Machine-learning estimates (not first-principles results).

[ML-r2SCAN] PdAgAuSn2 in P4/nmm, #129, Au and Sn on each other's sites, charge: 0: formation energy of a close antisite pair = 0.54 eV
[ML-r2SCAN] Mn2Pd7Sn3 in Fmmm, Mn and Pd on each other's sites, charge: 0: formation energy of a close antisite pair = 0.15 eV
[ML-r2SCAN] Na2ZnSe2 in Ibam, #72, Na and Zn on each other's sites, charge: 0: formation energy of a close antisite pair = 1.60 eV
[ML-r2SCAN] GaFe3O6 in R32, #155, Fe and Ga on each other's sites, charge: 0: formation energy of a close antisite pair = 0.49 eV
[ML-r2SCAN] Sr2MgTeO6 in Fm-3m, Mg and Te on each other's sites, charge: 0: formation energy of a close antisite pair = 5.19 eV
[ML-r2SCAN] HfCuAu in P4/nmm, #129, Au and Hf on each other's sites, charge: 0: formation energy of a close antisite pair = 2.10 eV
[ML-r2SCAN] Pt3Si in Pnma, Pt and Si on each other's sites, charge: 0: formation energy of a close antisite pair = 2.06 eV
[ML-r2SCAN+rVV10] ordered Y3PSe1.5S0.5 in C2/m, #12, S and Se on each other's sites, charge: 0: formation energy of a close antisite pair = 0.13 eV
[ML-r2SCAN] Cu5Si2S in P4_2/m, #84, Cu and Si on each other's sites, charge: 0: formation energy of a close antisite pair = 1.21 eV
[ML-r2SCAN+rVV10] CsY2CuSe4 in Cmcm, #63, Cu and Se on each other's sites, charge: 0: formation energy of a close antisite pair = 4.11 eV
[ML-r2SCAN+U] NiFe2(AsO4)2 in P1, Fe and Ni on each other's sites, charge: 0: formation energy of a close antisite pair = 0.29 eV
[ML-r2SCAN] ScPdPt in Cmcm, #63, Pd and Pt on each other's sites, charge: 0: formation energy of a close antisite pair = 0.22 eV
[ML-r2SCAN] ordered Mg0.25Hg0.75 in Pm-3m, #221, Hg and Mg on each other's sites, charge: 0: formation energy of a close antisite pair = 0.23 eV
[ML-r2SCAN+rVV10] In2SiTe6 in C2/c, Te and Si on each other's sites, charge: 0: formation energy of a close antisite pair = 2.00 eV
[ML-r2SCAN+U] Y2Pb2O7 in Fd-3m, Y and Pb on each other's sites, charge: 0: formation energy of a close antisite pair = 1.70 eV
[ML-r2SCAN] Pd4Ga3 in R-3, #148, Ga and Pd on each other's sites, charge: 0: formation energy of a close antisite pair = 1.23 eV
[ML-r2SCAN] SrTh3N4 in R-3m, Th and Sr on each other's sites, charge: 0: formation energy of a close antisite pair = 0.11 eV
[ML-r2SCAN+rVV10] GeTeSe in P-1, Ge and Te on each other's sites, charge: 0: formation energy of a close antisite pair = 1.81 eV
[ML-r2SCAN+rVV10] K2Pd3US6 in Fmmm, #69, K and U on each other's sites, charge: 0: formation energy of a close antisite pair = 2.30 eV
[ML-r2SCAN] LaNiCuZn in R3m, Cu and Ni on each other's sites, charge: 0: formation energy of a close antisite pair = 0.01 eV
[ML-r2SCAN] Zr2SiBi in P63/m, Bi and Zr on each other's sites, charge: 0: formation energy of a close antisite pair = 4.27 eV
[ML-r2SCAN] Ca3In3Ga8 in Immm, #71, Ca and Ga on each other's sites, charge: 0: formation energy of a close antisite pair = 1.66 eV
[ML-r2SCAN] Al5O6(YO3) in Cmc2_1, #36, Al and Y on each other's sites, charge: 0: formation energy of a close antisite pair = 3.10 eV
[ML-r2SCAN] C11H11NO2 in P2_1/m, #11, C and H on each other's sites, charge: 0: formation energy of a close antisite pair = 1.18 eV
[ML-r2SCAN] SrAlGe in I41md, Al and Ge on each other's sites, charge: 0: formation energy of a close antisite pair = 0.42 eV
[ML-r2SCAN+rVV10] Ca21Zn7PtSe30 in P-1, #2, Ca and Zn on each other's sites, charge: 0: formation energy of a close antisite pair = 1.15 eV
[ML-r2SCAN+U] YUO3 in Pnma, #62, U and Y on each other's sites, charge: 0: formation energy of a close antisite pair = 0.83 eV
[ML-r2SCAN] AgV in Pnma, #62, Ag and V on each other's sites, charge: 0: formation energy of a close antisite pair = 0.80 eV
[ML-r2SCAN] AgScO2 in Pna2_1, #33, Ag and Sc on each other's sites, charge: 0: formation energy of a close antisite pair = 1.53 eV
[ML-r2SCAN] Al2CS in Pmc2_1, #26, Al and S on each other's sites, charge: 0: formation energy of a close antisite pair = 7.76 eV
[ML-r2SCAN] Ca3Ti3Mo4O11 in Pmm2, #25, Ti and Ca on each other's sites, charge: 0: formation energy of a close antisite pair = 1.77 eV
[ML-r2SCAN] Rh2Si in Pnma, #62, Rh and Si on each other's sites, charge: 0: formation energy of a close antisite pair = 2.80 eV